Values estimated by a neural network for real and hypothetical materials.

crystal, space group, case, functional, result
Li3Al4N2, C2/m, (100) surface, ML-r2SCAN meta-GGA, average surface stress (f_xx + f_yy)/2 (positive in tension) 0.7 N/m
La-Rh-Au-Ga compound LaRhAuGa2, P4/nmm, -, ML-r2SCAN meta-GGA, cohesive energy of the solid 4.5 eV atom⁻¹
Co4H16In2N2S7Sb2, C2/c, -, ML-r2SCAN+rVV10, average elastic wave velocity v_m 2.3 km/s
Mg2RaAs2S2O6, P1, at 300 kelvin, ML-r2SCAN meta-GGA, frequency ω at which the normalized cumulative κ_L reaches 90% 165 cm⁻¹
Rh-Ru-Sn compound Rh2RuSn4, R-3m, -, ML-r2SCAN meta-GGA, reflectivity at the dip wavelength 45 %
Ti2Co4SiAl, P4/mmm, -, ML-r2SCAN meta-GGA, wavelength of the reflectance dip 623 nm
AgGaSe2, P-4m2, -, ML-r2SCAN+rVV10, κ_min 0.47 W m⁻¹ K⁻¹
BaPt3O6, C2/m, (151) surface, ML-r2SCAN meta-GGA, average surface stress (f_xx + f_yy)/2 (positive in tension) 1.0 N/m
calcium gold silicide (Ca2Au3Si), Cm, -, ML-r2SCAN meta-GGA, volume-normalized absorption cross section of a small nanosphere in water (700–1350 nm) 6.5 μm²/μm³
Ac2SiCS2N2O2, P-1, -, ML-r2SCAN meta-GGA, Debye temperature Θ_D based on the mean phonon frequency ⟨ω⟩ 768 K
calcium gold germanide (Ca2Au3Ge), Cm, -, ML-r2SCAN meta-GGA, N(E_F) including spin-orbit coupling 0.37 per eV per atom
Zn2Np2Hf2BaO11, P1, -, ML-r2SCAN meta-GGA, predicted minimum vertical band gap in the presence of SOC 1.3 eV
Tl2Bi2Se3O9F2, Cm, -, ML-r2SCAN meta-GGA, mass-specific isochoric heat capacity at 298 K 0.30 J/g·K
barium gold germanide (BaAu2Ge2), P4/nmm, -, ML-r2SCAN meta-GGA, crystal density 10 g/cm3
Ca-Zn-Co compound Ca4Zn3Co, I4/mmm, -, ML-r2SCAN meta-GGA, elastic modulus c33 62 GPa
copper strontium oxide (CuSr5O6), C2/m, -, ML-r2SCAN meta-GGA, predicted minimum direct band gap 1.0 eV